# ML estimates for known or invented materials (not simulated directly)

When monoclinic In3Mg10Sb3 in C2 is calculated with ML-r2SCAN+rVV10, the G is 19.6 GPa.